Estimated by a model fitted to DFT

zinc-blende GaAs (F-43m), single Se atom replacing As immediately neighbouring substitutional Hf on the Ga site
functional: surrogate HSE06
remark: shallow levels aren't counted
transition level above valence band (+2/0): 1.11 eV

tetragonal SrTiO3, one Mg atom in place of a host Sr atom next to Ca occupying one Sr site
functional: ML-HSE06
binding energy evaluated at the conduction band's bottom: -0.11 eV

zinc-blende SiGe, K at an interstitial site next to B substituting for Ge, an ordered alloy
functional: ML-HSE06
binding energy for E_F pinned at the conduction band's bottom: 0.32 eV

4H-SiC, nearest-neighbor pair of Ge at a C site and substitutional B on the Si sublattice
functional: ML-estimated HSE06
binding energy for all-neutral constituents: 1.86 eV

hexagonal La2O3, W_La-Zr_La complex
functional: ML-estimated HSE06
remark: shallow levels aren't counted
ε(+1/0) − E_V: 4.35 eV

Si, W_int in the -1 charge state, diamond-cubic
functional: estimated r2SCAN
long-range migration barrier: 1.6 eV

wurtzite AlN, nearest-neighbour configuration of a single B atom replacing Al and one Fe atom in place of a host Al atom
functional: ML-estimated HSE06
energy released by the reaction B_Al(+1) + Fe_Al(0) → B_Al–Fe_Al(+1): 0.32 eV

molybdenite (MoS2) (P63/mmc), single La atom replacing Mo immediately neighbouring one W atom in place of a host Mo atom
functional: estimated HSE06
remark: shallow levels aren't counted
energy of the +1/0 transition below the conduction band bottom: 1.41 eV